ML-r2SCAN predicts that TaIr5Ga2 (space group I4/mmm) has an imaginary part of the interband dielectric function at 3 eV of 27.6.

ML-r2SCAN+rVV10 predicts that a film of YFeO3(110) on Xe(111) has an interface dipole Δ of 0.31 eV.